Surrogate-model predictions

ML-predicted HSE06 predicts that Fe occupying one Hf site with a single Y atom replacing Hf as its nearest neighbour in monoclinic HfO2 has an energy gain upon Fe_Hf(-1) + Y_Hf(-1) → Fe_Hf–Y_Hf(-2) of -0.1 eV.